Learned estimates of DFT results for possibly hypothetical materials (not first-principles results):

TaNiCa₄O₈ in Cmmm was studied in ML-r2SCAN+U, where its energy difference from the first conduction band to the next with the same spin equals 2.56 eV.